Machine-learning estimates for possibly hypothetical materials (not simulated directly).

RhCrSn (I4122) was studied in ML-r²SCAN, where its atomization energy per atom with SOC equals 4.20 eV/atom.
Ca3In2Sn4B2Ir3 (Imm2) was studied in ML-r²SCAN, where its atomization energy per atom with SOC equals 4.36 eV/atom.